Machine-learning estimates, not calculations

Compound & Theory & Remark & Ideal work of separation [J/m2] \\
\hline
cubic MgAu (111) grown on tetragonal Sr₄P₂O (101) & ML-predicted r²SCAN+rVV10 & this method failed a lab check: work of separation & 1.37 \\
I41md TaP(101) on Pbam Pb3O4(100) & ML-predicted r²SCAN+rVV10 & this method failed a lab check: work of separation & 2.6 \\
Cr (110)–scheelite-structured CaWO₄ (001) interface & ML-predicted r²SCAN+rVV10 & this method failed a lab check: a work of adhesion's change between two substrates & 1.73 \\
cubic YZn (111) grown on tetragonal InGaSb₂ (100) [zincblende (110)] & ML-predicted r²SCAN+rVV10 & this method failed a lab check: work of separation & 2.22 \\
cubic SnF₃ (100) grown on trigonal MgBe₂N₂ (0001) & ML-predicted r²SCAN+rVV10 & - & 0.55 \\
hexagonal Ho (0001) grown on hexagonal NbB₂ (0001) & ML-predicted r²SCAN+rVV10 & - & 4.48 \\
cubic HfRu (100) grown on 3C-Ag (100) & ML-predicted r²SCAN+rVV10 & - & 3 \\
Cmcm ScGe2(021) on Fd-3m LaPt2(110) & ML-predicted r²SCAN+rVV10 & - & 2.83 \\
cubic Nb₃Sn (111) grown on body-centered cubic W (110) & ML-predicted r²SCAN+rVV10 & - & 4.28 \\
Ir (001)–litharge-structured PbO (001) interface & ML-predicted r²SCAN+rVV10 & this method failed a lab check: a work of adhesion's change between two substrates & 1.3 \\
cubic ZnAl₂O₄ (100) grown on monoclinic NdS₂ (010) & ML-predicted r²SCAN+rVV10 & - & 1.84 \\
hexagonal WSe₂ (0001) grown on monoclinic Nb₂O₅ (100) & ML-predicted r²SCAN+rVV10 & - & 0.38 \\
monoclinic TaON (100) grown on cubic NaCl (110) & ML-predicted r²SCAN+rVV10 & - & 0.62 \\
body-centered cubic Li (100) grown on tetragonal Cr₅B₃ (001) & ML-predicted r²SCAN+rVV10 & - & 2.55 \\
Be(0001) on ZnTiO3(10−14) (ilmenite structure) & ML-predicted r²SCAN+rVV10 & this method failed a lab check: a work of adhesion's change between two substrates & 1.39 \\
TiN (001)–B-terminated aluminium diboride-structured MgB₂ (10−14) interface & ML-predicted r²SCAN+rVV10 & this method has passed no lab check, and failed one on pairs that react & 1.08 \\